Formula	Theory	Remark	Interfacial work of separation [J m-2]
L21 Co₂FeAl(110)/fluorite-type PtIn₂(111)	ML-r2SCAN+rVV10	this method failed a lab check	2.31
Fm-3m LaTe(100) on R-3m Pt2Te3(0001)	ML-r2SCAN+rVV10	this method failed a lab check	0.98
hexagonal NbN(101̄1)/orthorhombic BaSiN₂(010)	ML-r2SCAN+rVV10	this method failed a lab check	1.16
AuCu3-type TmIn₃(100)/cuprite Cu₂O(110)	ML-r2SCAN+rVV10	this method failed a lab check	2.67
Ruddlesden-Popper Ba₂ZrS₄(001)/β-FeSi₂(110)	ML-r2SCAN+rVV10	this method failed a lab check	1.04
tetragonal Ba₂OTe(001)/M'-GdTaO₄(010)	ML-r2SCAN+rVV10	this method failed a lab check	0.48
tetragonal Cu₂ZnGeS₄(001)/cubic GaAs(100)	ML-r2SCAN+rVV10	this method failed a lab check	1.41
tetragonal CoGa₃(100)/cubic TbHg(110)	ML-r2SCAN+rVV10	this method failed a lab check	2.45
cubic InP(100)/chalcopyrite CuInTe₂(001), coincidence cell 4	ML-r2SCAN+rVV10	this method failed a lab check	2.22
CsCl-type PrHg(110)/cubic Ge(110), coincidence cell 3	ML-r2SCAN+rVV10	this method failed a lab check	2.16
rhombohedral PdCoO₂(011̄2)/cubic Si(100)	ML-r2SCAN+rVV10	this method failed a lab check	2.40
perovskite KMgH₃(110)/orthorhombic AlO₂H(100)	ML-r2SCAN+rVV10	this method failed a lab check	0.81
cubic CoSi₂(110)/cubic SiC₂N₄(100)	ML-r2SCAN+rVV10	this method failed a lab check	1.26
cubic ZnSe₂(100)/cubic BaZrO₃(100)	ML-r2SCAN+rVV10	this method failed a lab check	0.53
monoclinic TiO(001)/tetragonal TaAs(001), coincidence cell 2	ML-r2SCAN+rVV10	this method failed a lab check	3.44
orthorhombic Zr₃AlN(001)/trigonal La₂O₃(0001)	ML-r2SCAN+rVV10	this method failed a lab check	1.65
monoclinic Zn₂V₂O₇(021)/orthorhombic Ir₂Si(001)	ML-r2SCAN+rVV10	this method failed a lab check	1.53
I4/mmm Pt2Si(101) on R-3m RbLaS2(10-11)	ML-r2SCAN+rVV10	this method failed a lab check	0.85
monoclinic Nb₂Se(001)/cubic ScB₁₂(100)	ML-r2SCAN+rVV10	this method failed a lab check	1.87
tetragonal CuAlS₂(110)/WC-type ZrTe(112̄0), coincidence cell 3	ML-r2SCAN+rVV10	this method failed a lab check	1.15
Pm-3m Sr3SnO(110) on I-42d SiO2(101)	ML-r2SCAN+rVV10	this method failed a lab check	2.39
Pm-3m VIr3(100) on Fm-3m RbCl(100)	ML-r2SCAN+rVV10	this method failed a lab check	0.59
Pm-3n Nb3Sn(100) on R-3c Al2O3(0001)	ML-r2SCAN+rVV10	this method failed a lab check	1.98
rhombohedral Sr₃P₂O₈(0001)/NaCl-type LiH(100)	ML-r2SCAN+rVV10	this method failed a lab check	0.44